Machine-learning estimates, not calculations

| formula | symmetry | case | theory | remark | result |
|---|---|---|---|---|---|
| hafnium oxide (HfO<sub>2</sub>) | Pca2<sub>1</sub>, No. 29 | titanium–copper defect pair (Ti<sub>Hf</sub>–Cu<sub>i</sub>) | ML-HSE06 | shallow levels aren't counted | E(0/−) - E<sub>VBM</sub> 4.96 eV |
| SiC | F-43m, No. 216 | diffusion of interstitial phosphorus, 3C, -1 charge state | ML-HSE06 | - | migration barrier 1.63 eV |